Estimated by a model fitted to DFT

Crystal	Space group	Case	Theory	Remark	Result
zinc-blende GaAs	F-43m	substitutional N on the As site immediately neighbouring Nb at a site normally held by Ga	ML-predicted HSE06	shallow levels aren't counted	+1/0 transition level relative to the CBM (downward) 0.91 eV
monoclinic ZrO2	P21/c	substitutional C on the O sublattice paired with a Fe interstitial	estimated HSE06	shallow levels aren't counted	+4/+2 transition level relative to the CBM (downward) 2.7 eV
monoclinic HfO2	-	one Zr atom in place of a host Hf atom as a nearest neighbour of one Cd atom in place of a host Hf atom	ML-estimated HSE06	shallow levels aren't counted	CBM-referenced depth of ε(-1/-2) 4.55 eV
h-BN	P63/mmc	B on N's site next to interstitial F	ML-HSE06	shallow levels aren't counted	charge transition level (0/-1) below the conduction band minimum 2.76 eV
theta-Al2O3	-	Ba_Al-P_Al complex	ML-predicted HSE06	shallow levels aren't counted	E_C − ε(+3/+2) 6.39 eV
rutile SnO2	P42/mnm	P on O's site next to interstitial H	ML-predicted HSE06	shallow levels aren't counted	+2/0 transition level relative to the CBM (downward) 1.28 eV
bixbyite In2O3	-	Hf_In-P_O pair	ML-predicted HSE06	shallow levels aren't counted	charge transition level (+6/+4) below the conduction band minimum 1.43 eV
fluorite CaF2	-	B substituting for Ca as a nearest neighbour of the Nb_Ca substitutional defect	estimated HSE06	shallow levels aren't counted	ε(-1/-2) measured down from the conduction band edge 0.75 eV